Estimated by a model fitted to DFT

Pb(111) on WO3(010) (monoclinic tungsten trioxide structure) by estimated r2SCAN+rVV10 (remark: this method failed a lab check: a work of adhesion's change between two substrates) => work of separation 0.47 J m⁻²
hexagonal Sc₅Ge₃ (10-11) on anti-ThCr2Si2-type La₂BiO₂ (103) by estimated r2SCAN+rVV10 => work of separation 1.62 J m⁻²
P63mc PbI2(0001) on P42/mnm MgH2(101) by estimated r2SCAN+rVV10 => work of separation 0.15 J m⁻²
1T-PtTe₂ (0001) on cubic rubidium bromide (100) by estimated r2SCAN+rVV10 (remark: this method failed a lab check: work of separation) => work of separation 0.23 J m⁻²
face-centered cubic platinum (100) on cubic trimolybdenum silicide (110) by estimated r2SCAN+rVV10 => work of separation 5.5 J m⁻²
cubic barium telluride (100) on cubic cesium tellurium chloride (110) by estimated r2SCAN+rVV10 => work of separation 0.21 J m⁻²
palladium (001)/X1 oxyorthosilicate-structured lanthanum oxyorthosilicate (−101) interface by estimated r2SCAN+rVV10 (remark: this method failed a lab check: a work of adhesion's change between two substrates) => work of separation 1.17 J m⁻²
hexagonal Ti₂InN (0001) on body-centered cubic molybdenum (110) by estimated r2SCAN+rVV10 => work of separation 5.09 J m⁻²
orthorhombic V₃B₄ (001) on tetragonal InGaSb₂ (112) [zincblende (110)] by estimated r2SCAN+rVV10 (remark: this method failed a lab check: work of separation) => work of separation 2.52 J m⁻²
niobium (110)/pseudobrookite-structured tantalum(V) nitride (110) interface by estimated r2SCAN+rVV10 (remark: this method failed its lab check) => work of separation 2.96 J m⁻²
Fm-3m Au(110) on C2/m HgCdO2(11-1) by estimated r2SCAN+rVV10 (remark: this method failed a lab check: work of separation) => work of separation 1.11 J m⁻²
orthorhombic ruthenium diboride (110) on cubic scandium antimonide (100) by estimated r2SCAN+rVV10 => work of separation 1.94 J m⁻²
tetragonal CoPt (100) on cubic LuRh₂ (111) by estimated r2SCAN+rVV10 => work of separation 4.02 J m⁻²
Pnma NiSi(001) on Pnma HfSi(001) by estimated r2SCAN+rVV10 => work of separation 2.75 J m⁻²
orthorhombic Nb₂B₃ (010) on B2 YbIn (110) by estimated r2SCAN+rVV10 => work of separation 3.09 J m⁻²
face-centered cubic thorium (100) on body-centered cubic molybdenum (100) by estimated r2SCAN+rVV10 => work of separation 3.87 J m⁻²
tetragonal manganese aluminum (001) on hexagonal close-packed osmium (0001) by estimated r2SCAN+rVV10 => work of separation 5.02 J m⁻²
magnesium (0001)/Si-ended 312 MAX-structured titanium silicon carbide (0001) interface by estimated r2SCAN+rVV10 (remark: this method has passed no lab check, and failed one on pairs that react) => work of separation 1.86 J m⁻²
Ag(001) on TiSi(210) (FeB structure) by estimated r2SCAN+rVV10 (remark: this method has passed no lab check, and failed one on pairs that react) => work of separation 2.12 J m⁻²
tetragonal diplatinum silicide (112) on tetragonal germanium dioxide (110) by estimated r2SCAN+rVV10 (remark: this method failed a lab check: work of separation) => work of separation 0.88 J m⁻²
rhombohedral PdCoO₂ (01-12) on hexagonal titanium (0001) by estimated r2SCAN+rVV10 => work of separation 5.13 J m⁻²
Pm-3m Po(100) on Pm-3m HfIr3(111) by estimated r2SCAN+rVV10 => work of separation 2.22 J m⁻²
cubic zirconium dodecaboride (111) on titanium dioxide (101) (I4₁/amd) by estimated r2SCAN+rVV10 (remark: this method failed a lab check: work of separation) => work of separation 1.64 J m⁻²
face-centered cubic gold (111) on CaCu5-type ThIr₅ (0001) by estimated r2SCAN+rVV10 => work of separation 3.25 J m⁻²
P63/mmc Co(0001) on P-3m1 La2O2Se(0001) by estimated r2SCAN+rVV10 (remark: this method failed a lab check: work of separation) => work of separation 1.06 J m⁻²
tetragonal CoPt (100) on trigonal Co₂AlSi₂ (11-20) by estimated r2SCAN+rVV10 => work of separation 3.96 J m⁻²
orthorhombic FeAl₆ (100) on hexagonal tungsten diselenide (0001) by estimated r2SCAN+rVV10 (remark: this method failed a lab check: work of separation) => work of separation 0.52 J m⁻²
orthorhombic niobium monoboride (111) on tetragonal zinc cyanamide (110) by estimated r2SCAN+rVV10 (remark: this method failed a lab check: work of separation) => work of separation 1.32 J m⁻²
trigonal Ti₃O (10-10) on NaCl-type indium monotelluride (100) by estimated r2SCAN+rVV10 => work of separation 2.09 J m⁻²
Cmcm ZrTe5(010) on I4/mmm Ba2ZnN2(101) by estimated r2SCAN+rVV10 (remark: this method failed a lab check: work of separation) => work of separation 0.55 J m⁻²
Pnnm PtGe2(110) on I-42d ZnSnAs2(110) by estimated r2SCAN+rVV10 (remark: this method failed a lab check: work of separation) => work of separation 0.92 J m⁻²
tetragonal MnGa (001) on bct indium (101) by estimated r2SCAN+rVV10 => work of separation 2.39 J m⁻²